compound, theory, segregation free energy at grain boundaries (ΔF_seg) [eV]
Ge in the Pd matrix (T = 600 K), ML-DFT (r2SCAN), -0.60
H in the Al matrix (T = 900 K), ML-DFT (r2SCAN), -0.18
Br in the Ni matrix (T = 850 K), ML-DFT (r2SCAN), -1.23
Zn in the Ag matrix (T = 800 K), ML-DFT (r2SCAN), -0.14
Tc in the Ni matrix (T = 550 K), ML-DFT (r2SCAN), -0.22
Mo in the Al matrix (T = 400 K), ML-DFT (r2SCAN), -0.36
In in the Co matrix (T = 550 K), ML-DFT (r2SCAN), -0.68
F in the Cu matrix (T = 850 K), ML-DFT (r2SCAN), -0.90
Tc in the Cu matrix (T = 400 K), ML-DFT (r2SCAN), -0.31
C in the W matrix (T = 400 K), ML-DFT (r2SCAN), -2.82
Ru in the Al matrix (T = 450 K), ML-DFT (r2SCAN), -0.48
La in the Ag matrix (T = 550 K), ML-DFT (r2SCAN), -0.94